MnKRb2Cl6 (space group P2_1/c, monoclinic) by ML-r2SCAN+U+rVV10 => electron effective mass 7.3 m_e